Surrogate-model predictions

| formula | space group | system | functional | result |
|---|---|---|---|---|
| CdTe | - | I in interstitial configuration with charge +1, zinc-blende | surrogate r2SCAN | activation energy for migration 0.66 eV |
| zinc-blende ZnSe | - | interstitially diffusing Zr in the +1 charge state | estimated r2SCAN | diffusion barrier 1.5 eV |
| fluorite CaF2 | - | Hf_i in charge state +4 | surrogate HSE06 | kinetic barrier to long-range diffusion 2.98 eV |
| SnO2 | P42/mnm | Ge_Sn–V_Sn pair, q = -4, rutile | ML-estimated r2SCAN | activation energy for migration 2.28 eV |
| Ga2O3 | C2/m | C migration by the vacancy mechanism, β-phase, on O's site, paired with a vacancy of O, charge -2 | surrogate r2SCAN | migration barrier 3.58 eV |
| Cu | Fm-3m | B migration by the vacancy mechanism, fcc, on Cu's site, paired with a vacancy of Cu | ML-estimated r2SCAN | migration barrier 0.87 eV |
| monoclinic HfO2 | - | vacancy-mediated Se_O (V_O partner) with charge +2 | ML-estimated HSE06 | migration barrier 2.74 eV |
| GeO2 | - | B interstitial [+3], α-quartz | ML-estimated r2SCAN | migration barrier 0.75 eV |
| SiO2 | - | mobile interstitial N [+1], α-quartz | surrogate r2SCAN | migration energy 1.36 eV |
| In2O3 | Ia-3 | interstitial W diffusion, bixbyite, charge +3 | estimated HSE06 | migration enthalpy 1.75 eV |
| GaN | P63mc | Fe on Ga moving with a neighbouring V_Ga [-2], wurtzite | ML-predicted HSE06 | rate-limiting migration barrier 2.24 eV |
| Al2O3 | C2/m | Ru migration by the interstitial mechanism, θ-phase, charge +2 | ML-estimated HSE06 | activation energy for migration 1.44 eV |
| ZrO2 | - | mobile interstitial N with charge -1, tetragonal | ML-predicted HSE06 | migration barrier 1.24 eV |
| YOF | R-3m | Sr on Y moving with a neighbouring V_Y in the -4 charge state, rhombohedral | ML-estimated r2SCAN | hopping barrier for long-range diffusion 3.01 eV |
| Cu2O | Pn-3m | Fe(i)^0, cuprite | ML-predicted HSE06 | migration energy 0.6 eV |
| zinc blende GaSb | F4̄3m | vanadium interstitial migration, +1 charge state | ML-r2SCAN | migration barrier 0.77 eV |
| BAs | F-43m | 0 state of the Hf_B–V_B complex, zinc-blende | ML-estimated r2SCAN | rate-limiting migration barrier 4.1 eV |
| Ge | - | Si_Ge with a neighbouring V_Ge in charge state +1, diamond-cubic | surrogate r2SCAN | migration barrier 1.16 eV |
| Y2O3 | Ia-3 | W_i with charge +1, bixbyite | ML-r2SCAN | activation energy for migration 2 eV |
| GaP | F-43m | Se migration by the vacancy mechanism, zinc-blende, on P's site, paired with a vacancy of P, charge +2 | ML-estimated HSE06 | activation energy for migration 2.81 eV |
| LiTaO3 | - | interstitially diffusing Ru carrying total charge +1, rhombohedral | ML-predicted r2SCAN | migration barrier 1.54 eV |
| β-Si3N4 | - | Ga on the N site paired with a N vacancy in charge state -1 | surrogate r2SCAN | migration barrier 4.51 eV |
| SiC | F-43m | interstitially diffusing O carrying total charge +2, 3C | ML-estimated HSE06 | hopping barrier for long-range diffusion 3.6 eV |
| ZnS | F-43m | As(S) diffusing via V(S) [-1], zinc-blende | ML-estimated r2SCAN | energy barrier for diffusion (excluding formation) 2.6 eV |
| silicon | - | W_i in charge state 0 | estimated HSE06 | migration enthalpy 2.08 eV |
| TaC | Fm-3m | Cu on the C site paired with a C vacancy, rock-salt | estimated r2SCAN | migration barrier 3.89 eV |
| TiO2 | P42/mnm | Fe atom at an interstitial site carrying total charge +4, rutile | surrogate r2SCAN | kinetic barrier to long-range diffusion 1.48 eV |
| AlN | P63mc | Li(Al) diffusing via V(Al), q = -5, wurtzite | ML-r2SCAN | activation energy for migration 2.09 eV |
| ZnO | - | interstitial S atoms with charge -2, wurtzite | ML-predicted r2SCAN | rate-limiting migration barrier 1.07 eV |
| TiSi2 | Fddd | Nb_Si with a neighbouring V_Si, C54 | surrogate r2SCAN | hopping barrier for long-range diffusion 1.53 eV |
| hcp Ti | - | Be_Ti-V_Ti pair | ML-estimated r2SCAN | hopping barrier for long-range diffusion 0.83 eV |
| HfSiO4 | I41/amd | interstitial Ti atom carrying total charge 0, zircon-type | ML-r2SCAN | diffusion barrier 0.74 eV |